Surrogate-model predictions

ML-predicted hybrid DFT (HSE06) gives interstitial N next to interstitial Ni in wurtzite GaN (P63mc) a binding energy E_b (Fermi energy at the valence band edge, energy released on pairing) of -1.26 eV. estimated hybrid DFT (HSE06) predicts that a complex of a Ba atom occupying an Al lattice site and a Ga atom occupying an Al lattice site in wurtzite AlN (No. 186) has a binding energy E_b (Fermi energy at the valence band edge, energy released on pairing) of 0.12 eV.